Properties predicted by machine learning for possibly hypothetical materials

Compound & Space group & System & Functional & E_mig [eV] \\
\hline
NaCuS & P213 & Na migration by the vacancy mechanism, charge: 1, path: the easiest & ML-r2SCAN on a learned potential's paths & 0.19 \\
SnCa3Se2S2 & R-3m, rhombohedral & Ca vacancy (v(Ca)) diffusion, ion charge: 2, path: the easiest & ML-r2SCAN+rVV10 on a learned potential's paths & 1.37 \\
Zn3BN3 & P63/mmc, hexagonal & Zn vacancy (v(Zn)) diffusion, ion charge: 2, path: the easiest & ML-r2SCAN on a learned potential's paths & 0.75 \\
CoSi5TcSn3 & R3m, rhombohedral & interstitial Tc (Tc(i)) diffusion, path: the easiest & ML-r2SCAN on a learned potential's paths & 1.15 \\
Ni12Cr3W & P4/mmm, tetragonal & interstitial Ni (Ni(i)) diffusion, path: the easiest & ML-r2SCAN on a learned potential's paths & 0.40 \\
BeZnSe2 & I-42d, tetragonal & Zn vacancy (v(Zn)) diffusion, ion charge: 2, path: the easiest & ML-r2SCAN on a learned potential's paths & 0.98 \\
La2MgPd3Ga4 & P-4m2 & Pd migration by the interstitial mechanism, path: the easiest & ML-r2SCAN on a learned potential's paths & 0.50 \\
ZnHfO3 & Pca21 & Hf migration by the interstitial mechanism, charge: 1, path: the easiest & ML-r2SCAN on a learned potential's paths & 1.77 \\
AlLiP2Se6 & P-31c, trigonal & P vacancy (v(P)) diffusion, ion charge: 1, path: the easiest & ML-HSE06 on a learned potential's paths & 1.22 \\
BiSbS3 & P2/m, monoclinic & S vacancy (v(S)) diffusion, ion charge: -2, path: the easiest & ML-HSE06 on a learned potential's paths & 0.79 \\
BiBO3 & R-3c, rhombohedral & Bi vacancy (v(Bi)) diffusion, ion charge: 3, path: the easiest & ML-r2SCAN+U on a learned potential's paths & 2.61 \\
SnGeSe2 & R3m & Sn migration by the vacancy mechanism, charge: 2, path: the easiest & ML-HSE06 on a learned potential's paths & 0.59 \\